Machine-learning estimates, not calculations

{"formula": "zinc-blende ZnTe", "case": "Sn replacing a Zn atom next to a F_i interstitial", "xc": "surrogate HSE06", "charge-conserving binding energy for Sn_Zn(0) + F_i(-1) → Sn_Zn–F_i(-1) [eV]": 0.19}
{"formula": "rock-salt MgO", "case": "substitutional As on the O site in the first coordination shell of Br at a site normally held by O", "xc": "ML-estimated HSE06", "complex binding energy with E_F at the conduction band's bottom [eV]": 0.55}
{"formula": "diamond-cubic Ge", "sg": "Fd-3m", "case": "complex of the Zn_Ge substitutional defect and the Zn-on-Ge substitution at nearest-neighbour separation", "xc": "surrogate HSE06", "reaction energy gain for Zn_Ge(-2) + Zn_Ge(-2) + h⁺ → Zn_Ge–Zn_Ge(-3) [eV]": -0.75}
{"formula": "rutile SnO2", "sg": "P42/mnm", "case": "Be_Sn substitutional defect and S on the O sublattice on neighbouring sites", "xc": "surrogate HSE06", "binding energy (positive if they attract) (Be_Sn(+1) + S_O(+4) → Be_Sn–S_O(+5)) [eV]": 5.24}
{"formula": "2H-WSe2", "sg": "P63/mmc", "case": "interstitial K next to interstitial vanadium (V, which isn't a vacancy)", "xc": "estimated HSE06 hybrid DFT", "binding energy (positive if they attract) (Fermi level at the valence band's top) [eV]": -0.65}
{"formula": "bixbyite In2O3", "case": "complex of Cl replacing an O atom and interstitial Cr", "xc": "estimated HSE06", "binding energy associated with Cl_O(+1) + Cr_i(0) → Cl_O–Cr_i(+1) [eV]": 0.02}
{"formula": "monoclinic Ga2O3", "case": "copper atom at an interstitial site beside substitutional silicon on the oxygen sublattice", "xc": "ML-predicted HSE06", "binding energy for E_F pinned at mid-gap [eV]": -0.05}
{"formula": "α-quartz SiO2", "case": "F_i interstitial beside the Si vacancy", "xc": "estimated HSE06", "binding energy when E_F lies at the conduction band's bottom [eV]": -1.56}
{"formula": "alpha-GaN", "case": "As_N-Ba_Ga pair", "xc": "estimated HSE06", "binding energy with pair and constituents neutral [eV]": 0.39}
{"formula": "wurtzite ZnO", "case": "In replacing a Zn atom paired with Ti in place of one Zn atom", "xc": "surrogate HSE06", "binding energy (positive if they attract) (between neutral defects) [eV]": -0.26}
{"formula": "zinc-blende GaAs", "case": "Li on Ga's site next to interstitial Cu", "xc": "estimated HSE06", "association energy for Li_Ga(-1) + Cu_i(+1) → Li_Ga–Cu_i(0) [eV]": 0.86}
{"formula": "hexagonal La2O3", "sg": "P-3m1", "case": "substitutional bromine on the oxygen sublattice beside silver replacing a lanthanum atom", "xc": "surrogate HSE06", "binding energy for all-neutral constituents [eV]": 5.05}